Output of a DFT surrogate

formula  symmetry  functional  hole effective mass [m₀]
K4Nb4V4S11O11  No. 4  ML-r²SCAN  3.8
Cs2TlYI6  No. 14  ML-r2SCAN+rVV10  1.11
Rb2CuRuPtO6  No. 12  ML-r2SCAN+U  4.9
RbNaAlRuF9  No. 163  ML-r²SCAN  42
PuI4 (plutonium(IV) iodide)  No. 9  ML-r2SCAN+rVV10  3.04
C4H9Br2SO2Pb2  P-1  ML-r2SCAN+rVV10  1.96
C16H19BrO3S  No. 2  ML-r²SCAN  11.5
Co2CrOsO6  R-3  ML-r2SCAN+U  2.31
Tl2Sc2PaS6  C2/m  ML-r2SCAN+rVV10  31.5
GaH4Au3F10  No. 2  ML-r2SCAN+rVV10  8.8
CdC5ONH5Cl2  No. 15  ML-r2SCAN+rVV10  3.8
Rb2AsBr5  No. 166  ML-r2SCAN+rVV10  1.33
NiHfF6  No. 217  ML-r2SCAN+U+rVV10  20.4
CdZnSe2  No. 115  ML-r2SCAN+rVV10  0.65
Al7InCo4Te16  P212121  ML-r2SCAN+rVV10  2.54
C10Li9BrN4OZr  No. 2  ML-r2SCAN+rVV10  3.8